Machine-learning estimates, not calculations

| Formula | System | Method | Result |
|---|---|---|---|
| zinc-blende Si0.5Ge0.5 | pair made of a Si vacancy and a Ge self-interstitial, an ordered alloy | ML-predicted hybrid DFT (HSE06) | binding energy E_b (V_{Si}[−1] + Ge_{i}[+1] → (V_{Si}-Ge_{i})[0], > 0 is attractive) 2.97 eV |
| α-Al2O3 | pair made of a Cl-on-O substitution and a Sc-on-Al substitution | estimated hybrid DFT (HSE06) | binding energy E_b (Cl_{O}[−1] + Sc_{Al}[−1] → (Cl_{O}-Sc_{Al})[−2], > 0 is attractive) 1.39 eV |
| rutile GeO2 | Mn_{i} migration, doubly positive | surrogate DFT (r2SCAN) | migration barrier 0.77 eV |
| 4H-SiC | vacancy-mediated Ta diffusion on the Si sublattice, doubly positive | ML-estimated DFT (r2SCAN) | migration barrier 5.52 eV |